# Approximate values from a learned model for materials that may not exist

| Compound | Symmetry | Method | Current spin polarization [%] |
|---|---|---|---|
| Sc2ZnFe2Co | C2/c | ML-r2SCAN | 44 |
| EuNaK$_{2}$I$_{6}$ | Fm$\bar{3}$m, No. 225 | ML-r²SCAN+rVV10 | 96 |